Properties predicted by machine learning for known or invented materials (not calculations).

Calculations on glassy Hf$_{0.44}$Si$_{0.3}$Ti$_{0.2}$Ta$_{0.06}$O$_{2.03}$ with ML-r2SCAN with HSE06's shift (remark: a learned potential made the glass; this method failed a lab check) yield a predicted optical band gap (Tauc) of 4.43 eV. With ML-r2SCAN with HSE06's shift, we obtain for glassy Zr$_{0.92}$Ti$_{0.08}$O$_{2}$ (remark: a learned potential made the glass; this method failed a lab check) a predicted optical band gap (Tauc) of 4.63 eV.